| formula | symmetry | theory | result |
|---|---|---|---|
| ScNbRh6 | P-6m2 | ML-r2SCAN meta-GGA | plasma energy 5.06 eV |
| Ti4Nb3C2N5 | R-3m | ML-r2SCAN meta-GGA | plasma energy ħω_p (r2SCAN) 5.79 eV |
| AgGeTe4 | P21/m | ML-r2SCAN+rVV10 | plasma energy 3.39 eV |
| Nb3Ru5 | Cmmm | ML-r2SCAN meta-GGA | plasma energy 4.50 eV |